Task: estimate the ML-r²SCAN with HSE06 band edges result for a vanadium atom occupying an antimony lattice site in cubic Ba4Sb6O19 in I23 (remark: further charges may be stable).
Answer: ε(+/0) − Ev 0.76 eV

Q: What does ML-hybrid DFT (HSE06) give for a silicon atom occupying a vanadium lattice site in monoclinic NaVO2F2 in P21 (remark: further charges may be stable)?
A: The ε(+/0) − Ev is 1.92 eV.

Task: estimate the ML-r²SCAN+rVV10 with HSE06 band edges result for antisite zinc on the tellurium sublattice in monoclinic ZnCaTe2 in C2/m (remark: further charges may be stable).
Answer: ε(+/0) − Ev 0.95 eV

Task: estimate the ML-r²SCAN with HSE06 band edges result for an iron atom occupying a magnesium lattice site in orthorhombic MgSn2O5 in Cmcm (remark: further charges may be stable).
Answer: ε(+/0) − Ev 3.12 eV

Task: estimate the ML-r²SCAN with HSE06 band edges result for an antimony atom occupying a selenium lattice site in cubic ZnSe in F-43m (remark: further charges may be stable).
Answer: ε(+/0) − Ev 0.37 eV

Task: estimate the ML-hybrid DFT (HSE06) result for a carbon atom occupying an oxygen lattice site in tetragonal BeO in P42/mnm (remark: further charges may be stable).
Answer: ε(+/0) − Ev 2.72 eV

Task: estimate the ML-DD-RSH-CAM result for a barium atom occupying a strontium lattice site in monoclinic SrZn2Si2O7 in P2/c (remark: further charges may be stable).
Answer: ε(+/0) − Ev 1.67 eV

Q: What does ML-DD-RSH-CAM give for antisite gallium on the phosphorus sublattice in monoclinic Ca3Ga2P4 in C2/c (remark: further charges may be stable)?
A: The ε(+/0) − Ev is 0.32 eV.